A fitted model's guesses for real and hypothetical materials

We ran ML-r²SCAN on CaZn6Pt5Rh6 in Immm and found that its second-order elastic constant C66 is 72.0 GPa.
We ran ML-r²SCAN on TiCrMn in Amm2 and found that its second-order elastic constant C66 is 75.1 GPa.
When ZrMn4Ni15 in P4/mmm is calculated with ML-r²SCAN, the second-order elastic constant C66 is 131.9 GPa.
We ran ML-r²SCAN on YRu2RhSi2 in Cmmm and found that its second-order elastic constant C66 is 103.0 GPa.
When Zr2CoGa8 in P4/mmm is calculated with ML-r²SCAN, the second-order elastic constant C66 is 48.1 GPa.
When Ir5Sn in Cmmm is calculated with ML-r²SCAN, the second-order elastic constant C66 is 169.2 GPa.
We ran ML-r²SCAN on Ti5Zn4 in Pnma and found that its second-order elastic constant C66 is 69.6 GPa.
When Hf2Ir in Fddd is calculated with ML-r²SCAN, the second-order elastic constant C66 is 45.8 GPa.
When Y8Mn2InC9 in Cmmm is calculated with ML-r²SCAN, the second-order elastic constant C66 is 55.7 GPa.
When Sr3MgGe2BiAs3 in P1 is calculated with ML-r2SCAN+rVV10, the second-order elastic constant C66 is 26.4 GPa.
We ran ML-r²SCAN on La5Ir2Zn5 in C2/m and found that its second-order elastic constant C66 is 21.6 GPa.
When Ni3Co4(AsO4)6 in P-1 is calculated with ML-r2SCAN+U, the second-order elastic constant C66 is 58.1 GPa.